Rough figures, taken from calculations and perturbed at random

When a single C atom replacing O as a nearest neighbour of one Al atom in place of a host Si atom in α-quartz SiO2 is calculated with approximate HSE06, the binding energy (positive if they attract) (Al_Si(-1) + C_O(+2) → Al_Si–C_O(+1)) is 3.2 eV.
When B replacing a Ge atom next to Bi at a Ge site in diamond-cubic Ge (Fd-3m) is calculated with approximate HSE06, the binding energy of the neutral pair is 1.2 eV.
We ran approximate HSE06 on a vacant Hf site beside Ta substituting for Hf in HfZrO4 (Pc) (an ordered alloy) (remark: the host may rearrange around Ta_Hf–v_Hf(0); the host may rearrange around v_Hf(-1); v_Hf can rearrange into a lower defect) and found that its binding energy associated with Ta_Hf(+1) + v_Hf(-1) → Ta_Hf–v_Hf(0) is 0.13 eV.
When substitutional Be on the Ga sublattice next to a Ca_Ga substitution in β-Ga2O3 is calculated with approximate HSE06 (remark: the host may rearrange around Be_Ga–Ca_Ga(+1)), the binding energy evaluated at the host's own trapped hole's level is 0.91 eV.
We ran approximate HSE06 on C at an Al site next to substitutional Y on the Al sublattice in α-Al2O3 (R-3c) and found that its association energy for C_Al(0) + Y_Al(0) → C_Al–Y_Al(0) is 1.04 eV.
When Be on the Si sublattice adjacent to a single P atom replacing Si in 4H-SiC is calculated with approximate HSE06, the energy released by the reaction Be_Si(-1) + P_Si(+1) → Be_Si–P_Si(0) is 0.18 eV.
When C on Ga's site next to P on N's site in wurtzite GaN is calculated with approximate HSE06 (remark: C_Ga–P_N(+5) may not be converged; C_Ga–P_N can rearrange into a lower defect), the pair binding energy at total charge +5 is 2.78 eV.
When the Ge_Zr-Nb_Zr pair in monoclinic ZrO2 is calculated with approximate HSE06, the complex binding energy, Ge_Zr(-2) + Nb_Zr(0) → Ge_Zr–Nb_Zr(-2) is -0.02 eV.
When the F_O-In_Hf pair in monoclinic HfO2 (P21/c) is calculated with approximate HSE06, the neutral-state association energy is 5.27 eV.
We ran approximate HSE06 on Ge occupying one Si site and the Cr interstitial on neighbouring sites in diamond cubic Si and found that its neutral complex dissociation energy is 0.31 eV.
When C on As's site next to Cu on Ga's site in zinc-blende GaAs (F-43m) is calculated with approximate HSE06, the fixed-charge binding energy (q = -2) is -0.27 eV.
When the V_O-V_O complex in rutile SnO2 is calculated with approximate HSE06, the association energy for v_O(+1) + v_O(+1) → v_O–v_O(+2) is 1.53 eV.
When a complex of F at an interstitial site and P on the Si sublattice at nearest-neighbour separation in SiGe, ordered as zinc blende (the real alloy is random) is calculated with approximate HSE06 (remark: P_Si–F_i(+2) can rearrange into a lower defect; P_Si(+1) can rearrange into a lower defect; F_i(+1) can rearrange into a lower defect; F_i can rearrange into a lower defect), the binding energy for P_Si(+1) + F_i(+1) → P_Si–F_i(+2) is -0.37 eV.
We ran approximate HSE06 on O occupying one N site next to interstitial N in wurtzite AlN (P63mc) (remark: O_N–N_i(+2) is lower with its parts further apart; the host may rearrange around O_N–N_i(+2)) and found that its binding energy (positive if they attract) (O_N(+1) + N_i(+1) → O_N–N_i(+2)) is -1.37 eV.
When a boron atom occupying a silicon site next to a Ti_Hf substitution in zircon-type HfSiO4 is calculated with approximate HSE06, the association energy for B_Si(-1) + Ti_Hf(-1) → B_Si–Ti_Hf(-2) is -0.28 eV.
When Mg on In's site next to S on P's site in zinc-blende InP is calculated with approximate HSE06, the pair binding energy (Mg_In(-1) + S_P(+1) → Mg_In–S_P(0)) is 0.39 eV.
When the V_O defect as a nearest neighbour of the In-on-Sn substitution in α-SnO (P4/nmm) is calculated with approximate HSE06, the binding energy (Fermi level at the conduction band's bottom) is -0.15 eV.